These calculated values have been blurred a little, so none is exact

Within approximate HSE06, a nearest-neighbor pair of a H atom at an interstitial site and a vacant O site in θ-Al2O3 (remark: the atom fills the vacancy) is found to have a ε(+3/+1) above the valence band maximum of 1.79 eV.
A hydrogen interstitial defect next to a vanadium-for-silicon substitution in 4H-SiC [P6_3mc] was studied in approximate HSE06 hybrid DFT, where its binding energy Eb for vanadium_{Si} (q = +1) + H_{i} (q = +1) ⇌ (vanadium_{Si}-H_{i}) (q = +2) (energy released on pairing) equals 0.15 eV.
Within approximate HSE06, F replacing an O atom paired with a V_Hf vacancy in ferroelectric orthorhombic HfO2 (remark: F_O–v_Hf(+1) can rearrange into a lower defect; the host may rearrange around F_O–v_Hf(+1); F_O–v_Hf can rearrange into a lower defect; v_Hf(0) can rearrange into a lower defect; the host may rearrange around v_Hf(0); v_Hf can rearrange into a lower defect) is found to have a charge-conserving binding energy for F_O(+1) + v_Hf(0) → F_O–v_Hf(+1) of 0.41 eV.
Within approximate HSE06, the P_Si-H_i complex in α-quartz SiO2 is found to have a binding energy associated with P_Si(+1) + H_i(-1) → P_Si–H_i(0) of 2.08 eV.